triclinic Sr3HfSi2O9 (P1, No. 1) | ML-r2SCAN shifted to the HSE06 gap | long-wavelength birefringence: 0.0183
Pr3NbO7 (Cmcm) | ML-r2SCAN shifted to the HSE06 gap | long-wavelength birefringence: 0.035
orthorhombic Pb2Nb2Ge2O9 (Pbcn, No. 60) | ML-r2SCAN shifted to the HSE06 gap | long-wavelength birefringence: 0.064
BaSmAuTeS2 (Cmcm) | ML-r2SCAN+rVV10 shifted to the HSE06 gap | long-wavelength birefringence: 0.111
trigonal CsSnSbF6 (P3, No. 143) | ML-r2SCAN shifted to the HSE06 gap | long-wavelength birefringence: 0.080
triclinic Pb15C5O6F20 (P-1, No. 2) | ML-r2SCAN+rVV10 shifted to the HSE06 gap | long-wavelength birefringence: 0.089
triclinic InS2 (P-1, No. 2) | ML-r2SCAN+rVV10 shifted to the HSE06 gap | long-wavelength birefringence: 0.236
triclinic C20H16N14Ni (P-1, No. 2) | ML-r2SCAN+rVV10 shifted to the HSE06 gap | long-wavelength birefringence: 0.33
tetragonal AgZn2SbSe4 (I-42m, No. 121) | ML-r2SCAN+rVV10 shifted to the HSE06 gap | long-wavelength birefringence: 0.127
monoclinic HfTiCr4Ge2Se12 (C2/c, No. 15) | ML-r2SCAN shifted to the HSE06 gap | long-wavelength birefringence: 0.28
tetragonal Cd5OS4 (I4, No. 79) | ML-r2SCAN+rVV10 shifted to the HSE06 gap | long-wavelength birefringence: 0.0229
monoclinic Mn5Sn4GeO15 (C2/m, No. 12) | ML-r2SCAN+U shifted to the HSE06 gap | long-wavelength birefringence: 0.030
orthorhombic Na2PbBr4 (Cmmm, No. 65) | ML-r2SCAN+rVV10 shifted to the HSE06 gap | long-wavelength birefringence: 0.044
orthorhombic BeGa4S7 (Pmn21, No. 31) | ML-r2SCAN shifted to the HSE06 gap | long-wavelength birefringence: 0.044
monoclinic CuIr3(PO4)4 (Pm, No. 6) | ML-r2SCAN+U shifted to the HSE06 gap | long-wavelength birefringence: 0.80
rhombohedral Cd2GeNpO6 (R-3, No. 148) | ML-r2SCAN+U shifted to the HSE06 gap | long-wavelength birefringence: 0.030